Estimates, from a fitted model

Columns: ML-estimated band gap [eV]; ML-estimated thermal conductivity [W/(m K)]; ML-estimated highest Γ-point phonon frequency [cm⁻¹]; ML-estimated shear modulus [GPa]; ML-estimated modulus of compression [GPa]
Cd₂GaSe₄ | 1.95 2.0 242 17.7 38
Sr₃Ag₆Ni₂Si₃S₁₄ | 1.80 0.52 548 20.9 54
Rb₂KMoCl₆ | 2.92 0.9 300 7.9 18
Al₀.₈₃Ga₀.₁₇N | 5.39 24 794 124 200
GdB₅BrO₁₁ | 4.55 4.1 1482 35.2 69
Li₂Cd₀.₉₆Mg₀.₀₄GeS₄ | 3.19 2.9 441 18.1 47
IrAsS₄ | 1.55 10 444 27.5 39
CsZnCl₃ (#194) | 6.37 0.60 321 6.7 14
KTbSe₂ (#166) | 3.02 2.7 183 24.4 39
Cu1.35Ag0.65ZnSnSe4 | 0.99 1.5 240 22.0 57
La₃GeAgO₇ | 3.89 1.4 765 47.6 120
LiTe | 1.10 2.3 292 11.8 23
Ca₄.₅Sr₀.₅Bi₃ | 0.58 1.2 207 21.9 38
Sr₀.₁SePb₀.₉ | 0.43 1.0 68.8 26.1 51
Bi0.8As1.2S3 | 1.64 0.80 373 16.3 26
Cd₀.₈₃Zn₀.₁₇Te₀.₉₆S₀.₀₄ | 1.59 1.9 225 15.5 43